Approximate values from a learned model for materials that may not exist.

When C8H14MgP4O8 [P21/c] is calculated with ML-r2SCAN+rVV10, the m_h is 7 m_e.